Predictions of a model fitted to DFT (not first-principles results)

amorphous Zr48Al40Ta12 oxide / ML-r²SCAN+rVV10 (remark: a learned potential made the glass) / Young's modulus 139 GPa
Ge37.3Hf2.4O22.3N38 glass / ML-r²SCAN with HSE06's shift (remark: a learned potential made the glass; this method failed a lab check) / estimated Tauc gap 3.17 eV
lanthanum zirconium silicon oxide glass (La0.43Zr0.33Si0.24O1.785) / ML-r2SCAN (remark: a learned potential made the glass) / static dielectric constant 19.1
Ti5In5Si4Rh4 [C2/c] / ML-r2SCAN / formation energy -0.62 eV/atom
BaMnInBi [I4/mmm] / ML-r²SCAN+rVV10 / shear modulus 20.5 GPa
amorphous SnO2-In2O3-Al2O3-ZnO (18.5 mol% In2O3, 11.5 mol% ZnO and 8.9 mol% Al2O3, balance SnO2) / ML-r²SCAN+rVV10 (remark: a learned potential made the glass) / formation energy -1.94 eV/atom
indium tin tungsten zinc oxide glass (In0.33Sn0.31W0.23Zn0.13O1.935) / ML-r2SCAN (remark: a learned potential made the glass) / static dielectric constant 15.1
amorphous Te17Ge83 / ML-r²SCAN+rVV10 (remark: a learned potential made the glass) / density 5.38 g/cm³
Hg3B4As9P [R32] / ML-r2SCAN / electronic permittivity by r2SCAN 14.0
Te in the Pd matrix (T = 600 K) / ML-r2SCAN / free energy of segregation to grain boundaries -0.53 eV
PCl3 (001) surface [P2_12_12_1] / ML-r²SCAN+rVV10 / ionization energy 7.18 eV
SrCoAl4 (011) surface [Pmma] / ML-r2SCAN / work function 3.16 eV